## SrNi in P6$_{3}$/mmc
ML-r²SCAN+rVV10 results
transverse sound velocity: 1.8 km/s

## Y4Fe3Ru in P4/mmm
ML-r2SCAN results
transverse sound velocity: 2.3 km/s